Machine-learning estimates, not calculations

{"compound": "C-type Y2O3", "system": "Zr occupying one Y site next to Mg substituting for Y", "method": "ML-predicted HSE06", "neutral-state association energy [eV]": 4.58}
{"compound": "θ-Al2O3", "system": "nearest-neighbour configuration of Cl at a site normally held by O and the Co interstitial", "method": "ML-predicted HSE06", "remark": "shallow levels aren't counted", "+3/+2 transition level relative to the CBM (downward) [eV]": 4.79}
{"compound": "α-quartz SiO2", "system": "complex of substitutional F on the O sublattice and interstitial Cu", "method": "ML-estimated HSE06", "remark": "shallow levels aren't counted", "position of the +3/+2 level above the VBM [eV]": 0.61}
{"compound": "β-Ga2O3", "system": "Si_O-F_i complex", "method": "ML-estimated HSE06", "binding energy in the neutral charge state [eV]": 2.39}